Machine-learning estimates, not calculations

| Crystal | Method | Remark | Work of separation (WoS) [J m-2] |
|---|---|---|---|
| cubic ZnFe2O4(100) on a tetragonal BaCu2O2(001) substrate | estimated r²SCAN+rVV10 | - | 1.98 |
| C11b TaNi2(110) on a cubic Co2MnGa(110) substrate | estimated r²SCAN+rVV10 | - | 4.65 |
| Mn5Si3-type Ti5Si3(0001) on a trigonal Ti2O(0001) substrate | estimated r²SCAN+rVV10 | - | 4.34 |
| cubic Ir(110) on a cubic PbTe(110) substrate | estimated r²SCAN+rVV10 | this method failed a lab check: work of separation | 2.27 |
| orthorhombic Sr2PdO3(001) on a PuBr3-type DyCl3(001) substrate | estimated r²SCAN+rVV10 | - | 0.38 |
| hexagonal PtSn(10-10) on an α-Ga(111) substrate | estimated r²SCAN+rVV10 | - | 1.82 |
| rhombohedral NaInS2(10-11) on a trigonal HfSe2(0001) substrate | estimated r²SCAN+rVV10 | - | 0.24 |
| chalcopyrite CuBS2(101) on a cubic Bi4Si3O12(110) substrate | estimated r²SCAN+rVV10 | - | 0.88 |
| rhombohedral Ni3Se2(01-12) on a rutile-type RuO2(101) substrate | estimated r²SCAN+rVV10 | - | 1.03 |
| P63/mmc Sm(0001) on I4/mcm Ni2B(101) | estimated r²SCAN+rVV10 | - | 3.78 |
| Pm-3m CuAu3(100) on P-62m SrAs(10-10) | estimated r²SCAN+rVV10 | this method failed a lab check: work of separation | 1.91 |
| Fm-3m TbAs(100) on Fm-3m Fe3Al(100) | estimated r²SCAN+rVV10 | - | 3.08 |
| Fe2P-type Pd2Si(10-10) on a cubic Rb2PbCl6(111) substrate | estimated r²SCAN+rVV10 | this method failed a lab check: work of separation | 1.41 |
| matlockite-type BaHBr(001) on a tetragonal RbN3(001) substrate | estimated r²SCAN+rVV10 | - | 0.42 |
| rutile-type RuO2(100) on an orthorhombic Hf3AlN(010) substrate | estimated r²SCAN+rVV10 | - | 5.73 |
| tetragonal TiAl(001) on a FeB-type TiB(210) substrate | estimated r²SCAN+rVV10 | - | 4.15 |
| P63mc ZnO(11-20) on R-3m Al4C3(0001) | estimated r²SCAN+rVV10 | - | 1.58 |
| CsCl-type YAg(110) on a rhombohedral BaTiO3(11-20) substrate | estimated r²SCAN+rVV10 | this method failed a lab check: work of separation | 1.83 |
| delafossite PtCoO2(01-12) on a body-centered cubic Na(100) substrate | estimated r²SCAN+rVV10 | - | 1.38 |
| hexagonal CaIn2P2(0001) on a rhombohedral BaSiF6(11-20) substrate | estimated r²SCAN+rVV10 | - | 0.45 |
| orthorhombic ZnSb(010) on a rock-salt NiO(100) substrate | estimated r²SCAN+rVV10 | - | 0.66 |
| face-centered cubic Al(110) on a tetragonal Zr5Te4(110) substrate | estimated r²SCAN+rVV10 | - | 1.08 |
| cubic VH2(111) on a 4H SiC(0001)A substrate | estimated r²SCAN+rVV10 | this method failed a lab check: work of separation | 3.39 |
| orthorhombic CaSO4(010) on an ε-ZnO2H2(001) substrate | estimated r²SCAN+rVV10 | - | 0.97 |